# Estimates from a network trained on simulations for known or invented materials

Calculations on La3Al6Co2B3Ru4 (P4/nmm) with ML-r²SCAN, quasi-harmonic to first order yield a mean linear thermal expansion coefficient at 300 K from r2SCAN of 8.2 10⁻⁶/K.